SrZnGa3 (Cmcm) by ML-r2SCAN => least unscreened plasma energy over polarisations 4.53 eV